Predictions of a model fitted to DFT for real and hypothetical materials:

We ran ML-r2SCAN on VNi2Ga on ZnO(10-10) and found that its interface energy per unit area is 0.95 J/m2.
When Mo$_{2}$B on GaP(110) is calculated with ML-r2SCAN, the interface energy per unit area is 1.44 J/m2.
When YCu$_{5}$ on CdTe(001) is calculated with ML-r2SCAN, the interface energy per unit area is 0.06 J/m2.
When MoSi$_{2}$ on diamond(001) is calculated with ML-r2SCAN, the interface energy per unit area is 4.58 J/m2.
When ScRh$_{3}$ on Si(111) is calculated with ML-r2SCAN, the interface energy per unit area is -1.80 J/m2.
We ran ML-r2SCAN on Ni2In3 on AlGaAs2(110) and found that its interface energy per unit area is 0.96 J/m2.
We ran ML-r2SCAN on ScGe on ZnO(0001) and found that its interface energy per unit area is -5.43 J/m2.
When Y$_{5}$Ge$_{3}$ on AlN(10$\bar{1}$0) is calculated with ML-r2SCAN, the interface energy per unit area is 1.42 J/m2.
We ran ML-r2SCAN on NiB on AlAs(001) and found that its interface energy per unit area is 1.02 J/m2.
When GdSi$_{2}$ on CdZnTe$_{2}$(110) is calculated with ML-r2SCAN, the interface energy per unit area is -0.32 J/m2.
We ran ML-r2SCAN on TaS$_{2}$ on Ga$_{2}$AsP(110) and found that its interface energy per unit area is 0.54 J/m2.
We ran ML-r2SCAN on Zr$_{2}$Pd on GaAs(001) and found that its interface energy per unit area is -0.36 J/m2.
When YGa on In$_{2}$AsP(001) is calculated with ML-r2SCAN, the interface energy per unit area is -1.04 J/m2.
When YGe on In2AsP(110) is calculated with ML-r2SCAN, the interface energy per unit area is -0.40 J/m2.
We ran ML-r2SCAN on ScPt on ZnO(0001) and found that its interface energy per unit area is -3.50 J/m2.
We ran ML-r2SCAN on YPb2 on F-terminated diamond(001) and found that its interface energy per unit area is -3.42 J/m2.
We ran ML-r2SCAN on HfMo$_{2}$ on 4H-SiC(0001) and found that its interface energy per unit area is 0.52 J/m2.
When YGa6 on InAlAs2(110) is calculated with ML-r2SCAN, the interface energy per unit area is 0.12 J/m2.
When PdSb$_{2}$ on c-BN(110) is calculated with ML-r2SCAN, the interface energy per unit area is 3.82 J/m2.
When Nb$_{3}$Os on InAlAs$_{2}$(001) is calculated with ML-r2SCAN, the interface energy per unit area is 0.74 J/m2.
We ran ML-r2SCAN on Ni3Ga on AlGaAs2(110) and found that its interface energy per unit area is 0.97 J/m2.
When WP$_{2}$ on GaN(0001) is calculated with ML-r2SCAN, the interface energy per unit area is 1.97 J/m2.
We ran ML-r2SCAN on Mo$_{3}$Os on GaSb(001) and found that its interface energy per unit area is 1.24 J/m2.
When NiGe on AlN(0001) is calculated with ML-r2SCAN, the interface energy per unit area is 2.17 J/m2.